- ErAu2 on GaN(10-10): ML-r²SCAN interfacial energy per unit area (γ_int) 0.64 J/m²
- VP on O-terminated diamond(111): ML-r²SCAN interfacial energy per unit area (γ_int) -4.30 J/m²
- Sc5Si3 on InGaP2(001): ML-r²SCAN interfacial energy per unit area (γ_int) -0.78 J/m²
- CoGa3 on InAs(001): ML-r²SCAN interfacial energy per unit area (γ_int) 0.79 J/m²
- interface between PtIn₂ and ZnO(10-10): ML-r²SCAN interfacial energy per unit area (γ_int) 1.19 J/m²
- interface between Nb₃Ga₂ and SiGe(001): ML-r²SCAN interfacial energy per unit area (γ_int) 0.91 J/m²
- ZrMo2 on AlAs(001): ML-r²SCAN interfacial energy per unit area (γ_int) 0.47 J/m²
- interface between Zr₂Cu and 4H-SiC(000-1): ML-r²SCAN interfacial energy per unit area (γ_int) 0.82 J/m²
- PdIn on InGaP2(110): ML-r²SCAN interfacial energy per unit area (γ_int) 0.75 J/m²
- Co2Si on Si(110), with segregated Ge: ML-r²SCAN interfacial energy per unit area (γ_int) 0.64 J/m²
- interface between RhBi and Si(001), with Zr segregated at the interface: ML-r²SCAN interfacial energy per unit area (γ_int) -0.59 J/m²
- interface between MoIr and BeTe(001): ML-r²SCAN interfacial energy per unit area (γ_int) 1.61 J/m²
- interface between Ca₅Au₂ and AlGaAs₂(110): ML-r²SCAN interfacial energy per unit area (γ_int) -1.01 J/m²
- interface between Mo₃Si and AlGaN₂(0001): ML-r²SCAN interfacial energy per unit area (γ_int) 1.84 J/m²
- interface between TiCo₂Ga and GaP(110): ML-r²SCAN interfacial energy per unit area (γ_int) 1.13 J/m²
- interface between Os and 3C-SiC(110): ML-r²SCAN interfacial energy per unit area (γ_int) 2.79 J/m²
- interface between MgAg and GaSb(110): ML-r²SCAN interfacial energy per unit area (γ_int) 0.42 J/m²
- interface between Lu and F-terminated diamond(111): ML-r²SCAN interfacial energy per unit area (γ_int) -6.10 J/m²
- interface between HfSi and InP(001): ML-r²SCAN interfacial energy per unit area (γ_int) 0.55 J/m²
- interface between PtIn₂ and In₂AsP(110): ML-r²SCAN interfacial energy per unit area (γ_int) 0.84 J/m²
- interface between WSi₂ and BP(001): ML-r²SCAN interfacial energy per unit area (γ_int) 2.04 J/m²
- Ir2Si on GaP(001): ML-r²SCAN interfacial energy per unit area (γ_int) 0.80 J/m²
- Ca2In on Si(001): ML-r²SCAN interfacial energy per unit area (γ_int) 0.03 J/m²
- interface between Hf₂Si and GaN(10-10): ML-r²SCAN interfacial energy per unit area (γ_int) -0.18 J/m²